Neural-network predictions for real and hypothetical materials (not first-principles results):

Compound & Space group & System & Theory & Remark & Result \\
\hline
Zr2Se & P-3m1 & - & ML-PBEsol + spin-orbit coupling & - & phonon-limited resistivity at 300 K 35.4 μΩ cm \\
K₂Ba₆Sb₅HO & I4/mcm & - & ML-DFT (r2SCAN) & - & formation energy -1.31 eV/atom \\
1L antimonene/HfSiS & - & - & ML-r²SCAN+rVV10 & - & unrelaxed work of separation 0.28 J/m² \\
P2/c YTaO4(001) on P4/nmm WO3(001) & - & - & ML-r²SCAN+rVV10 with HSE06 band edges & - & valence offset (film less substrate) 0.24 eV \\
Ni(111)–LaPO₄(001) interface & - & - & ML-r²SCAN+rVV10 & this method failed a lab check & work of separation 0.93 J/m² \\
Pd₅GaSe₈ & F4̄3m & - & ML-hybrid DFT (HSE06) & - & estimated band gap 0.00 eV \\
VSi₂/Cd₂SeTe(001) & - & - & ML-DFT (r2SCAN) & - & interface energy 1.62 J/m² \\
Rb6CaF8 & Fm-3m & - & ML-r²SCAN, quasi-harmonic to first order & - & mean linear thermal expansion at 300 K by r2SCAN 28.2 10⁻⁶/K \\
IrCuGa2 & Fm-3m & - & ML-DFT (r2SCAN) & - & bulk modulus 180 GPa \\
interface of Ga₀.₆₈₇₅Al₀.₃₁₂₅As with GaP₀.₂₅As₀.₇₅, strained to GaAs (001) & - & - & ML-HSE06 + spin-orbit coupling & this method failed a lab check & hole barrier from the first layer into the second -0.11 eV \\
amorphous Ge–Sb–Se–S (30 at.% Ge, 24 at.% Sb, 41 at.% Se and 5 at.% S) & - & - & ML-r²SCAN+rVV10 & a learned potential made the glass & Young's modulus 26.7 GPa \\
Li₄CdF₇ & Imm2 & - & ML-hybrid DFT (HSE06) & - & estimated band gap 1.57 eV \\
TiRu/3C-SiC(100) & - & - & ML-r²SCAN with HSE06 band edges & this method failed a lab check & electron barrier 0.44 eV \\
Mg₄Sn₂Te₃I₆ & P3̄m1 & - & ML-r²SCAN+rVV10 & - & hole mass 0.57 m_e \\
Nb₃Pt/AlGaSb₂(001) & - & - & ML-DFT (r2SCAN) & - & interface energy 0.77 J/m² \\
C11H10BF2SbN2 & P-1 & - & ML-r²SCAN+rVV10 & - & mean electron effective mass 3.9 m_e \\
Rb2KMg2Cl7 & I4/mmm & - & ML-r²SCAN+rVV10 & - & formation energy -2.30 eV/atom \\
interface of KTaO₃ with SrSnO₃, strained to K₀.₅Na₀.₅TaO₃ (001) & - & - & an ML model of a dielectric-dependent hybrid + spin-orbit coupling & this method failed a lab check & hole barrier from the first layer into the second 0.43 eV \\
Ca3Ti2Nb3N7 & Cm & - & ML-DFT (r2SCAN) & - & formation energy -1.44 eV/atom \\
Al₆Ge₁₄C₉N₃₄ & P1 & - & ML-r²SCAN+rVV10 & - & shear modulus 39.0 GPa \\
TaNi₃S₄ & P4/m & - & ML-hybrid DFT (HSE06) & - & estimated band gap 0.35 eV \\
SrGeSeO₆ & P312 & - & ML-DFT (r2SCAN) & - & hole mass 8.3 m_e \\
PtRh & P63/mmc & (10-10) surface & ML-RPBE & - & adsorption energy of N by RPBE 0.29 eV \\
amorphous Sc₀.₂₉W₀.₂₈Nb₀.₂₈Zr₀.₁₅Ox & - & - & ML-r²SCAN with HSE06's shift & a learned potential made the glass; this method failed a lab check & estimated Tauc gap 4.22 eV \\
Cs2TlAmBr6 & P1 & - & ML-r²SCAN+rVV10 & - & hole mass 3.8 m_e \\
LiBe₂PH₂ & P2₁/m & neutral P vacancy (V_P), in the phosphorus-rich limit & ML-DFT (r2SCAN) & - & formation energy 3.89 eV \\
Cs₂Zn₆S₇ & P4₂/mnm & - & ML-HSE06 with spin-orbit coupling where it matters, over all directions & - & mean electron effective mass 0.275 m_e \\
YTlO₂ & R3̄m & - & ML-DFT (r2SCAN) & - & shear modulus 41.0 GPa \\
NaBi₂ & P4̄2₁m & - & ML-r²SCAN+rVV10 & - & bulk modulus 28.9 GPa \\
AuPt–a-Al₂O₃ interface, with 2 interfacial O atoms per nm² & - & - & ML-DFT (r2SCAN) & a learned potential made the glass & unrelaxed work of separation 1.54 J/m² \\
Li6CaF8 & Fm-3m & Tb on Li's site & ML-r²SCAN with HSE06 band edges & further charges may be stable; 4f levels left out & transition level above valence band (+1/0) 7.74 eV \\
interface of Ga₀.₅In₀.₅As with InP₀.₄₃₇₅As₀.₅₆₂₅, strained to InAs (001) & - & - & ML-HSE06 + spin-orbit coupling & this method failed a lab check & electron barrier from the first layer into the second 0.12 eV \\